Learned estimates of DFT results for real and hypothetical materials (not calculations):

[ML-HSE06] As2Cu3O8 (P21/c): estimated E_gap = 3.77 eV
[ML-r²SCAN+rVV10] glassy In-Zn-Sn-Ga-O (cation ratio In:Zn:Sn:Ga = 54:20:14:12) (remark: a learned potential made the glass): E-modulus = 110 GPa